Surrogate-model predictions for real and hypothetical materials:

* tetragonal Cu2CdSnS4(103) on a cubic ZnS(110) substrate: ML-r2SCAN+rVV10 (remark: this method failed a lab check) interface separation energy 0.7 J m⁻²